# Machine-learning estimates for materials that may not exist (not simulated directly)

Calculations on CaHf3Ti3As4 in Pmmm with ML-r²SCAN yield a resistivity times mean free path along worst axis of 58 ×10⁻¹⁶ Ω m².
With ML-r²SCAN, we obtain for TiCu2 in Cmcm a rms Fermi velocity of 3.59 ×10⁵ m/s.
With ML-r2SCAN+rVV10 with HSE06 band edges, we obtain for a V(110) contact on BaS(100) (remark: this method failed a lab check) a hole barrier of 3.08 eV.
Calculations on a Cd(0001)/MoSi-terminated Mo$_{3}$Si(001) stack with ML-r2SCAN+rVV10 (remark: this method failed a lab check) yield a contact angle of 0 degrees.
Calculations on cubic ErCu3Fe4Se12 in Im-3, #204 with ML-r2SCAN+U yield a Poisson ratio of 0.271.
Calculations on Hf18Pt3C4N8 in P-3m1 with ML-r²SCAN yield a formation energy with spin-orbit coupling of -1.43 eV/atom.
Calculations on V$_{3}$Mo$_{7}$Pt$_{21}$Au in Pca2$_{1}$ with ML-r²SCAN yield a log moment slope with log volume of 3.81.
Calculations on an Ir$_{2}$Si(001) contact on RbO(001) with ML-r2SCAN+rVV10 with HSE06 band edges (remark: this method failed a lab check) yield a hole barrier of 0.90 eV.
With ML-r²SCAN, we obtain for LiIr4Co8 in C2/m a cohesive energy with spin-orbit coupling of 4.91 eV/atom.
With ML-r²SCAN, we obtain for Zr2TiMo4Se14 in P312 a predicted least direct gap of 0.66 eV.
With ML-r²SCAN, we obtain for Si(SO$_{3}$)$_{2}$ in R32 a mean longitudinal polar phonon of 87.5 meV.
Calculations on La2Ni4InN3 in P-4m2 with ML-r²SCAN yield a mean interband ε2 from 800 to 2500 nm of 24.0.